Surrogate-model predictions for real and hypothetical materials (not first-principles results):

At the ML-r2SCAN meta-GGA level, orthorhombic BaMo2O11Se2 (space group Cmc2_1) shows a total (electronic + ionic) dielectric constant of 13.3. At the ML-r2SCAN meta-GGA level, the (110) surface plane of tetragonal La3Si2Ge4N11 (space group P4bm) shows a VBM depth below vacuum of 3.40 eV. At the ML-r²SCAN+rVV10 level, the (100) surface plane of cubic In3PaS7 (space group F-43m) shows a VBM depth below vacuum of 6.30 eV. At the ML model of a dielectric-dependent hybrid with spin–orbit coupling level, the interface of β-Al0.25Ga1.75O3 with β-Ga2O3, coherently strained to (−201)-oriented β-Al0.25In0.25Ga1.5O3 (remark: this method failed a lab check) shows a valence-band offset (β-Al0.25Ga1.75O3 minus β-Ga2O3) of -0.01 eV. At the ML-HSE06 with spin–orbit coupling level, the interface of MgS0.9375Se0.0625 with Al0.0625Ga0.9375As0.5625Sb0.4375, coherently strained to (001)-oriented GaAs (remark: this method failed a lab check) shows a valence-band offset (MgS0.9375Se0.0625 minus Al0.0625Ga0.9375As0.5625Sb0.4375) of -2.49 eV. According to ML-r²SCAN with HSE06 band edges, Cl(O) in monoclinic Sn2SiO6 (space group P2_1/c) (at the defect's most favorable μ limit) (remark: further charges may be stable) has a defect formation energy with E_F halfway between the VBM and CBM of 1.60 eV. According to ML-r2SCAN meta-GGA, CaSnGe (space group P3m1) has a formation energy from the elements of -0.51 eV atom⁻¹. According to ML-r²SCAN+rVV10, a-(HfO2)0.639(La2O3)0.231(B2O3)0.129 (remark: a learned potential made the glass) has an energy of formation of -3.59 eV atom⁻¹. At the ML-r²SCAN+U level, Pa3Ti2Mn3Cr2F30 (space group R-3) shows an electron effective mass of 22.1 m0. According to ML-r²SCAN+rVV10, monoclinic C8H18O4S4 (space group C2/c) has a predicted bandgap of 4.32 eV. According to ML-r2SCAN meta-GGA, the (201) surface plane of tetragonal BeThB3 (space group P4/mbm) has a r²SCAN adsorption energy of F of -2.66 eV. According to ML-r²SCAN+rVV10, amorphous Bi oxynitride with 50% N (remark: a learned potential made the glass) has an energy of formation of -0.57 eV atom⁻¹. At the ML-r²SCAN+U level, NiTi13O28 (space group C2/m) shows a formation energy from the elements of -3.11 eV atom⁻¹. At the ML-r²SCAN with HSE06 band edges level, Ga on Be's site in BeSO4·H2O (space group C2/c) (remark: further charges may be stable) shows an acceptor level (-/0) above E_v of 5.08 eV. At the ML-r2SCAN meta-GGA level, a-Ag28Sb30Te42 (at.%) (remark: a learned potential made the glass) shows a static relative permittivity ε_r of 36.0. According to ML-r²SCAN+rVV10 with HSE06 band edges, Si on Al's site in YMgAlSe4 (space group Imma) (remark: further charges may be stable) has a donor level (0/+) above E_v of 1.28 eV. According to ML-r2SCAN meta-GGA, the (10-11) surface plane of hexagonal Ru2V3 (space group P6_3/mmc) has a DFT-r2SCAN OH adsorption energy of -2.06 eV. At the ML-r2SCAN meta-GGA level, cubic Rh4GaNaO8 (space group F-43m) shows a total (electronic + ionic) dielectric constant of 10.1. According to ML-r2SCAN meta-GGA, largely disordered Zr3Rh on amorphous Al2O3 (remark: a learned potential made the glass) has an unrelaxed interfacial separation energy per unit area of 3.91 J m-2. At the ML-r2SCAN meta-GGA level, the (001) surface plane of orthorhombic MgPdH (space group Pmma) shows an electron work function of 4.10 eV. At the ML-r²SCAN+rVV10 level, 1L MoSi2N4 supported on TiC (100) shows an unrelaxed separation energy per unit area of 0.39 J m-2. According to ML-r2SCAN meta-GGA, InRu on a HfO2 substrate (remark: a learned potential made the glass; this method failed a lab check) has a gate electrode EWF of 3.93 eV. At the ML-r²SCAN+rVV10 with HSE06 band edges level, Al3Sc (111)/LaScO3 (001) shows an n-type Schottky barrier height of 1.80 eV. According to ML-r2SCAN meta-GGA, tetragonal Sn4GaPt3Sr2 (space group P-4m2) has an ω_p of 4.80 eV.